# Machine-learning estimates for materials that may not exist

With ML-r2SCAN+rVV10, we obtain for Li2HoYTe4 in P-3m1 (remark: without LO-TO splitting) a highest Γ-point phonon frequency of 267 1/cm.
With ML-r2SCAN+U, we obtain for CoCN₂ in P6₃/mmc (remark: without LO-TO splitting) a highest Γ-point phonon frequency of 2178 1/cm.
Calculations on NiInB₂O₆ in P1̄ with ML-r2SCAN+U (remark: without LO-TO splitting) yield a highest Γ-point phonon frequency of 1276 1/cm.
Calculations on Na₃Br₂₀ in Cmmm with ML-r2SCAN (remark: without LO-TO splitting) yield a highest Γ-point phonon frequency of 241 1/cm.